# Estimates from a network trained on simulations (not calculations)

[ML-DFT-r2SCAN] Si₂Bi₅BSe₃O₁₉ (No. 1): effective mass of electrons = 1.2 m_e
[ML-r²SCAN+rVV10 with HSE06 band edges] Al (100)/PtGeSe (010) interface (remark: this method failed a lab check): Schottky barrier Φ_n = 0.2 eV
[ML-r²SCAN+U+rVV10] W9O23F8 (P42/n): formation energy per atom = -2.3 eV per atom
[ML-DFT-r2SCAN] TaNi3 on GaAs(001): interfacial energy per unit area (γ_int) = 1.1 J m⁻²
[ML-r²SCAN+rVV10] amorphous Hf62Ta31Bi7 oxide (remark: a learned potential made the glass): mass per unit volume = 8.9 g/cc
[ML-r²SCAN+rVV10] Sr₃In₄Bi₄ (No. 71), (001) slab: work function Φ = 3.7 eV
[ML-DFT-r2SCAN] Sr₂₁La₆O₂₆ (No. 139): modulus of rigidity = 58 GPa
[ML-DFT-r2SCAN] Ce₇TiSiAs₁₄ (No. 215), (111) slab: γ_surf = 0.8 J m⁻²
[ML-DFT-r2SCAN] Ag₂ZnSiO₄ (No. 7), temperature: 300: mean κ_lat at room temperature with no phonon–isotope scattering (r2SCAN phonon BTE) = 0.8 W/(m K)
[ML-r²SCAN+rVV10] PbTi₃O₇ (100) deposited on HfGeTe₄ (010) (remark: this method failed a lab check): ideal work of separation (W_sep) = 0.3 J m⁻²
[ML-r²SCAN+rVV10 with HSE06 band edges] RuAl(110) on PbWO4(101) (scheelite structure): Schottky barrier Φ_n = 1.8 eV
[an ML model of a dielectric-dependent hybrid + SOC] interface of AgTaO₃ with K₀.₅Ag₀.₅Nb₀.₂₅Sb₀.₇₅O₃ grown on SrTiO₃(001) (remark: this method failed a lab check): electron barrier from AgTaO₃ into K₀.₅Ag₀.₅Nb₀.₂₅Sb₀.₇₅O₃ = -0.9 eV
[ML-r²SCAN+rVV10] K₂SnF₆ (No. 3) (remark: without LO-TO splitting): ω_max(Γ) = 582 cm^-1
[ML-DFT-r2SCAN] amorphous B34Ta27Al25H14 at 2.419 g/cm³ (remark: a learned potential made the glass): DC dielectric constant = 17
[ML-GW (G0W0 from HSE06)] Cu₂ZnSnSO₃ (No. 8): estimated bandgap = 0.8 eV
[ML-DFT-r2SCAN] Fe₅CoCu₁₈Ni₂Au₄ (No. 35): modulus of rigidity = 54 GPa
[ML-r²SCAN+rVV10] amorphous In36Sn24Si22Zn18 oxide (remark: a learned potential made the glass): per-atom formation energy = -2.0 eV per atom
[ML-DFT-r2SCAN] Sc₄PtCu₂Al (No. 166), neutral copper vacancy (V_Cu), Cu-rich chemical potentials: energy of formation = 0.9 eV
[ML-DFT-r2SCAN] SrTaO₂N (No. 46): formation energy per atom = -2.7 eV per atom
[ML-r²SCAN+rVV10] a-In₂O₃-La₂O₃-SnO₂ (molar ratio 64.8:25.7:9.5) (remark: a learned potential made the glass): E-modulus = 96 GPa
[ML-r²SCAN+U] Tl2U3TaO12 (R-3) (remark: without LO-TO splitting): ω_max(Γ) = 852 cm^-1
[ML-DFT-r2SCAN] KSn2I3Br2 (Cmcm): bulk modulus = 11 GPa
[ML-r²SCAN+rVV10] K3YSb2Te6 (P-1) (remark: without LO-TO splitting): ω_max(Γ) = 173 cm^-1
[ML-DFT-r2SCAN] Sn₆PtIn₂ (No. 189): estimated bandgap = 0.0 eV
[ML-DFT-r2SCAN] CrSi₂ (No. 70), (113) slab: γ_surf = 2.1 J m⁻²
[ML-r²SCAN+rVV10 with HSE06 band edges] P-3m1 Ba3MgNb2O9(10-12) on P-3m1 SrZn2As2(0001): hole barrier from Ba₃MgNb₂O₉ into SrZn₂As₂ = -3.6 eV
[ML-DFT-r2SCAN] Al₂MoO₆ (No. 1), at a temperature of 300 K: κ_lat without phonon-isotope scattering = 8 W/(m K)
[ML-r²SCAN with hybrid band edges] amorphous Mg0.6Sm0.4O1.4 on Ga2AsP (remark: a learned potential made the glass; this method failed a lab check; 4f levels left out): conduction band discontinuity (barrier for electrons) = 1.4 eV
[ML-r²SCAN+rVV10] SrLu₈Hf₈Mg₇Sc₈O₄₈ (No. 13), (010) slab: ionization potential (IP) = 5.9 eV
[ML-DFT-r2SCAN] a-Ta₂O₅-MgO (molar ratio 56.2:43.8) (remark: a learned potential made the glass): ΔE_form = -2.9 eV per atom
[an ML model of the study of adsorption in HSE06 (starting from r²SCAN+rVV10's structures)] Rb₂K₃NaI₆ (No. 12), (101̄) slab: HSE06-calculated hydrogen adsorption energy ΔE_H = 2.0 eV
[ML-DFT-r2SCAN] LaIr₂Rh₂ (No. 70) (remark: without LO-TO splitting): ω_max(Γ) = 253 cm^-1